None of the values below was calculated or measured; each is a machine-learned estimate of what the named method would yield. Some random noise has been added.

Property: relaxed work of separation; system: NiAl(110) on NiSi2(110) (fluorite structure) with 7.8e14 C atoms per square centimetre trapped beneath the film (remark: this method has passed no lab check, and failed one on pairs that react); ML-estimated r2SCAN+rVV10 value: about 2.4 J/m².
The relaxed adhesion energy (work per area to split the interface, minimized over which surface keeps the impurity) obtained with ML-estimated r2SCAN for Ga2O3(11-20) (corundum structure) coated with Au(111), with 1.3e15 N atoms per square centimetre at the boundary (remark: not checked against measurements) is 0.1 J/m².
For the interfacial work of separation for Rh(001) on β-silicon nitride-type Si3N4(0001) with 12.0 atoms/nm² of H trapped beneath the film (remark: this method failed its lab check), the ML-estimated r2SCAN+rVV10 value is about 1.5 J/m2.
In ML-estimated r2SCAN, the work of adhesion (energy per area to part the interface into relaxed surfaces, leaving the impurity where the energy is lower) associated with the Bi(0001)/NiSi(210) (MnP structure) interface with 1.88 ML of S (remark: not checked against measurements) is about 0.19 J/m².
For the work of separation after relaxation of RuAl(110) deposited over F at a coverage of 0.46 ML on Mo2C(111) (ζ-Fe2N structure) (remark: not checked against measurements), ML-estimated r2SCAN yields about 1.0 J/m².
The table lists the ML-estimated r2SCAN+rVV10 relaxed interfacial work of separation for a film of W(110) on NbN(110) (rock salt structure) with F impurities at 3.6e14 cm⁻² at the interface (remark: this method has passed no lab check, and failed one on pairs that react) as 1.93 J/m².
When Ir(111) bonded to GeO2(0001) (quartz structure) with 2.4 O atoms per square nanometre in between (remark: not checked against measurements) is treated with ML-estimated r2SCAN, the relaxed separation work is 0.00 J/m².
The table lists the ML-estimated r2SCAN relaxed interfacial work of separation for Sn(100) in contact with matlockite-type LaOBr(001) across an interface containing a sheet density of 1.4e15 C atoms per cm² (remark: not checked against measurements) as 0.3 J/m2.
Applied to the Pd(111)/rock salt-type TiN(110) junction incorporating an amount of F equivalent to 1/4 ML (remark: this method has passed no lab check, and failed one on pairs that react), ML-estimated r2SCAN+rVV10 gives the relaxed separation work as 1.4 J/m2.
The table lists the ML-estimated r2SCAN+rVV10 impurity-modified work of separation for V(110) bonded to bixbyite-type Y2O3(110) with N at an areal density of 6.3 nm^-2 in between (remark: this method failed a lab check: a work of adhesion's change between two substrates) as 1.66 J/m².
For the relaxed separation work for the Ir(001)/Al2O3(100) (β-gallia structure) stack with 1.1e15 S atoms per square centimetre between the layers (remark: not checked against measurements), the ML-estimated r2SCAN value is about 0.1 J/m².
Based on ML-estimated r2SCAN, the relaxed separation work for the Bi(0001)/CoSi2(111) (fluorite structure) stack with 8.2 atoms of H per square nanometre between the layers (remark: not checked against measurements) is estimated at 0.26 J/m2.
Within ML-estimated r2SCAN+rVV10, the film-substrate work of separation (including relaxation, with the impurity remaining on the surface where it is more stable) for the Sn(100)/LaGaO3(120) (orthorhombic perovskite structure) interface with 1.4e15 atoms/cm² of C (remark: this method failed a lab check: a work of adhesion's change between two substrates) comes to 0.3 J/m².
For the interfacial work of separation of the interface between TiN(001) and polar orthorhombic hafnia-type ZrO2(100) containing an amount of H equivalent to 2/3 ML (remark: not checked against measurements), ML-estimated r2SCAN yields about 0.15 J/m2.
In ML-estimated r2SCAN+rVV10, the relaxed work of separation associated with the TiN(001)-on-α-MoB-type WB(112) interface carrying an amount of O equivalent to 0.22 ML (remark: this method has passed no lab check, and failed one on pairs that react) is about 1.4 J/m2.
We report the ML-estimated r2SCAN work of separation (relaxed, with the impurity staying on whichever surface gives the lower energy) for the interface between Bi(0001) and B-ended aluminium diboride-type HfB2(0001) containing S at 1 monolayer coverage (remark: not checked against measurements) as 0.3 J/m².
If you need the relaxed separation energy per unit area for Hf(0001) on Fe2P-type Pd2Si(11-21) with 4.7e14 C atoms per square centimetre trapped beneath the film (remark: not checked against measurements), ML-estimated r2SCAN gives about 2.3 J/m2.
The ML-estimated r2SCAN functional places the film-substrate work of separation (including relaxation, with the impurity remaining on the surface where it is more stable) for RuSi(110) (caesium chloride structure) covered first with Cr at a dose of 4.2e14 cm^-2 and then with Fe(110) (remark: not checked against measurements) at 4.6 J/m².
